Crystal & Space group & Functional & Surface energy per unit area [J m⁻²] \\
\hline
CoNi$_4$Cu(021) & Pmmm, #47 & ML-DFT-r2SCAN & 2.12 \\